Predictions of a model fitted to DFT for possibly hypothetical materials (not first-principles results)

CsUSe2F (P21/m) | ML-HSE06 | estimated min. direct gap 2.45 eV
Ba4TiN4 (R-3) | ML-r²SCAN | lattice vibrational free energy at 200 K 18.4 meV/atom
LiP2 (P21/c) | ML-r²SCAN | Debye temperature θD from the average phonon frequency 537 K
ScRh4Ga2Al (R-3m) | ML-r²SCAN | interband part of Im ε(ω) at a photon energy of 0.75 eV 21.7
NaSbSe2 (I-42d) | ML-HSE06 | estimated min. direct gap 1.52 eV
Ba3Sc3NbSi2O14 (P321) | ML-r2SCAN+U | ratio of bulk modulus to shear modulus 2.10
Cr4In24Ga7CoO32 (P-1) | ML-r²SCAN | optical refractive index 2.75
BaGeN2 (Cmce) | ML-r²SCAN | r²SCAN energy gap without spin-orbit interaction 2.78 eV
Th4Ga5 (P-3m1) | ML-r²SCAN | C12 54 GPa
AuBi2Se (C2/m) | ML-r2SCAN+rVV10 | interband part of Im ε(ω) at a photon energy of 0.5 eV 87
YAu4P2F (Cmmm) | ML-r2SCAN+rVV10 | C44 14.3 GPa
Rh3S8 (R-3) | ML-r²SCAN | lattice vibrational free energy at 600 K -79 meV/atom
RbK2GdV2O8 (P-3m1) | ML-HSE06 | Δn 0.038
Li3AgF6 (C2) | ML-r2SCAN shifted to the HSE06 gap | Δn at 589 nm 0.219
LaNi2Al (Pmmn) | ML-r²SCAN (remark: probably metallic, and in good metals electrons carry most of the heat) | κL,min 0.668 W/m-K
GaTiS2 (R-3m) | ML-r²SCAN | solar energy absorption of an opaque layer 47.6 %